CaAgO2 in Pmma, no. 51 was studied in ML-DFT-r2SCAN, where its energy of formation equals -1.69 eV/atom.
Ag2Ti4Te9 in C2/m was studied in ML-DFT-r2SCAN, where its energy of formation equals -0.62 eV/atom.
Be2CuN2 in I4/mmm was studied in ML-DFT-r2SCAN, where its energy of formation equals -0.56 eV/atom.
Within ML-DFT-r2SCAN, BiSb31O48 in P1 is found to have an energy of formation of -1.36 eV/atom.
Cs4K3Au2Br2Cl3 in Pm, no. 6 was studied in ML-r²SCAN+rVV10, where its energy of formation equals -1.62 eV/atom.
Within ML-DFT-r2SCAN, Ge2RuO6 in Pmma, no. 51 is found to have an energy of formation of -1.57 eV/atom.
Ti12Mn2VC15 in R3, no. 146 was studied in ML-DFT-r2SCAN, where its energy of formation equals -0.80 eV/atom.
Within ML-DFT-r2SCAN, MoAgAsS in P21, no. 4 is found to have an energy of formation of -0.38 eV/atom.